Estimates, from a fitted model

ML-estimated bulk modulus [GPa]
Pr0.06Ba2.94MoNbO8.5: 72
Sr0.5CaNi1.5P2O8 [R-3]: 96
SeBr6: 9.6
Mo1 Sb4 Se8: 33.3
BaCo0.24Fe3.76Sb12 [Im-3]: 89
Co0.99Se0.01: 188
Ca1 Na1 O7 Zn2: 80
Zn0.6Fe0.4S [P63mc]: 67
B8 Er7 V3 [P6/mmm]: 125
BaLu2CoO5: 138
Dy4 Ga3 O12 Y1 [R32]: 160
Ca1 Fe4 Ho2 Mn1 O12: 190
Mg(BF4)2: 20.3
Ta0.12W0.88B: 354
Be4 Li2 O9 Sn2: 124
SrSi2O5: 107
TeTl2NF5: 20.2
Dy2 O7 Os2: 197
Au1 H1 Nd1 Pt2: 144
BaNb0.9Ta0.1V [Im-3m]: 44.6
Cu1 Mn1 Sn2: 71
Ba4GeF6: 46.1
As1 Ni2: 165
Fe1 N3 S1: 40.5
Bi4 Ca1 Ir1 O13 Re2: 113
Ge1 Ni1 Zr1 [P4/nmm]: 159
Cl1 P1 Re1 [Pmmn]: 104
RbNaCaF4: 40.9
Ca2 Cs2 F8 Sn1: 38.5
In2 Se8 Sr1 Te2: 24.7
C2 Mg1 O6 Sr1: 83
N2 O1 Te2 Y4: 77